1. amorphous Zr78Bi22 oxide: ML-DFT (r2SCAN) (remark: a learned potential made the glass) low-frequency dielectric constant 25.3
2. NaTaO$_{3}$/LaScO$_{3}$ heterojunction, coherently strained to (001)-oriented AgNbO$_{3}$: an ML model of a dielectric-dependent hybrid + spin-orbit coupling (remark: this method failed a lab check) CBM of LaScO$_{3}$ relative to NaTaO$_{3}$ 2.21 eV
3. ML GaSe on a Zr(0001) electrode: ML-r2SCAN+rVV10 energy per unit area to separate the interface into unrelaxed slabs 4.58 J/m²
4. Zr$_{0.53}$Zn$_{0.47}$O$_{1.53}$ glass: ML-r2SCAN with HSE06's shift (remark: a learned potential made the glass; this method failed a lab check) predicted Tauc gap 4.67 eV
5. K$_{5}$SbS$_{4}$Cl$_{2}$ (Amm2): ML-DFT (r2SCAN) ion-clamped dielectric constant (r²SCAN) 2.95
6. Sn$_{3}$Se$_{2}$I$_{2}$ (C2/m): ML-r2SCAN+rVV10 m$_{h}$* 0.287 m_e
7. Co$_{3}$YSi$_{2}$P$_{2}$ (P1): ML-DFT (r2SCAN) elastic shear modulus 106 GPa
8. NaB$_{3}$ (P4/mbm), point defect Nb$_{\mathrm{B}}$: an ML model of the study of a defect (r2SCAN, against HSE06's band edges) (remark: further charges may be stable) formation energy of the defect with the Fermi level at mid-gap, under growth conditions that favour it 6.43 eV
9. bilayer FePS3: ML-r2SCAN+rVV10 (remark: this method failed a lab check) work of separation W$_{sep}$ 0.269 J/m²
10. HfSn11 (P-1): ML-DFT (r2SCAN) enthalpy of formation 0.05 eV/atom
11. NiMnSb$_{2}$O$_{6}$ (R$\bar{3}$), (11$\bar{2}$0) surface plane: ML-r2SCAN+U ionization potential 5.58 eV
12. Th5N4 (I4/m), neutral N vacancy, N-rich: ML-DFT (r2SCAN) formation enthalpy 4.05 eV
13. FeGa$_{3}$(001)/ScAlN$_{2}$(010) [wurtzite (10-10)] interface: ML-r2SCAN+rVV10 (remark: this method failed a lab check) W$_{sep}$ 2.23 J/m²
14. SiC (R3m), V on Si's site: ML-r2SCAN with HSE06 band edges (remark: further charges may be stable) (+1/0) charge transition level above the VBM 1.46 eV
15. HgHf$_{3}$C (Cmcm), (010) surface plane: ML-DFT (r2SCAN) work function φ 4.38 eV
16. solid solution of zinc in silver at a temperature of 750 K: ML-DFT (r2SCAN) grain boundary segregation free energy -0.14 eV
17. tetragonal GeO$_{2}$(100) on ZnCr$_{2}$O$_{4}$(100): ML-r2SCAN+rVV10 with HSE06 band edges VBM of GeO$_{2}$ relative to ZnCr$_{2}$O$_{4}$ -1.08 eV
18. SnGaAu$_{5}$ (P2$_{1}$/m): ML-DFT (r2SCAN) electrical resistivity at 300 K 20.2 μΩ·cm
19. WCa$_{2}$O$_{5}$ (Pnma): ML-hybrid DFT (HSE06) predicted bandgap 4.21 eV
20. Sn$_{2}$MnNiO$_{6}$ (R3): ML-r2SCAN, with HSE06's ε∞ static ε$_{r}$ 11.3
21. PbPt electrode on a-Al$_{2}$O$_{3}$: ML-DFT (r2SCAN) (remark: a learned potential made the glass) work per unit area to separate the interface without relaxation 0.30 J/m²
22. W$_{2}$MnYO$_{8}$ (P2/c): ML-r2SCAN0 enthalpy of formation -2.62 eV/atom
23. Co2Ru2O7 (C2/m), (021) surface: ML-r2SCAN+U E$_{surf}$ 0.92 J/m²
24. Fm-3m Ar(100) on Fm-3m Au(100): ML-r2SCAN+rVV10 (remark: this method failed a lab check) W$_{sep}$ 0.28 J/m²
25. I41md NbP(101) on C2/m Ga4GeO8(20-1): ML-r2SCAN+rVV10 with HSE06 band edges (remark: this method failed a lab check) electron barrier height 0.32 eV
26. amorphous Al60Si29Ta11 oxide: ML-hybrid DFT (HSE06) (remark: a learned potential made the glass) predicted bandgap with tail states 5.24 eV
27. Au$_{15}$Cu$_{2}$Al$_{3}$Ti$_{4}$ (Pbam): ML-DFT (r2SCAN) (remark: without LO-TO splitting) highest Γ-point phonon frequency 286 cm-1
28. RhPt5In2 (Pbam), (100) surface: ML-DFT (r2SCAN) E$_{surf}$ 1.69 J/m²
29. bilayer NbTe$_{4}$I: ML-r2SCAN+rVV10 (remark: this method failed a lab check) work of separation W$_{sep}$ 0.284 J/m²
30. Al$_{0.25}$Ga$_{0.75}$As$_{0.25}$P$_{0.75}$/In$_{0.1875}$Al$_{0.8125}$As$_{0.5625}$Sb$_{0.4375}$ heterojunction, coherently strained to (001)-oriented GaAs: ML-HSE06 + spin-orbit coupling (remark: this method failed a lab check) VBM of Al$_{0.25}$Ga$_{0.75}$As$_{0.25}$P$_{0.75}$ relative to In$_{0.1875}$Al$_{0.8125}$As$_{0.5625}$Sb$_{0.4375}$ -0.67 eV
31. InSi$_{3}$Ni$_{2}$Ge$_{5}$O$_{19}$ (P$\bar{6}$): ML-DFT (r2SCAN) high-frequency dielectric constant 3.20
32. TiLu$_{2}$C$_{2}$ (Pnma): ML-r2SCAN, quasi-harmonic to first order α$_{V}$/3 at 300 K (r2SCAN) 6.6 ×10⁻⁶ K⁻¹